Rough figures, taken from calculations and perturbed at random

formula	space group	system	theory	remark	result
4H-SiC	P63mc	S on C's site next to a vacancy of C	approximate DFT-HSE06	-	E$_{bind}$ (S$_{\mathrm{C}}^{2+}$ + v$_{\mathrm{C}}^{0}$ → (S$_{\mathrm{C}}$-v$_{\mathrm{C}}$)$^{2+}$, energy released on pairing) 0.87 eV
HfZrO4	Pc	Si on Hf's site next to Ta on Hf's site, an ordered alloy	approximate DFT-HSE06	-	E$_{bind}$ (Fermi level at the host's own trapped hole's level, energy released on pairing) 0.23 eV
GaN	-	Mn$_{\mathrm{Ga}}$-Sn$_{\mathrm{Ga}}$ associate	approximate DFT-HSE06	-	E$_{bind}$ (Mn$_{\mathrm{Ga}}^{0}$ + Sn$_{\mathrm{Ga}}^{+}$ → (Mn$_{\mathrm{Ga}}$-Sn$_{\mathrm{Ga}}$)$^{+}$, energy released on pairing) -0.1 eV
α-Al2O3	R-3c	N on O's site next to a vacancy of Al	approximate DFT-HSE06	N_O–v_Al can rearrange into a lower defect; v_Al can rearrange into a lower defect	E$_{bind}$ (neutral defects, energy released on pairing) 3.86 eV
c-BN	-	v$_{\mathrm{B}}$-H$_{\mathrm{i}}$ associate	approximate DFT-HSE06	-	E$_{bind}$ (v$_{\mathrm{B}}^{2-}$ + H$_{\mathrm{i}}^{+}$ → (v$_{\mathrm{B}}$-H$_{\mathrm{i}}$)$^{-}$, energy released on pairing) 5.98 eV
baddeleyite-type HfO$_2$	-	Si$_{\mathrm{Hf}}$-Cu$_{\mathrm{i}}$ associate	approximate DFT-HSE06	-	E$_{bind}$ (Si$_{\mathrm{Hf}}^{+}$ + Cu$_{\mathrm{i}}^{2+}$ → (Si$_{\mathrm{Hf}}$-Cu$_{\mathrm{i}}$)$^{3+}$, energy released on pairing) 1.05 eV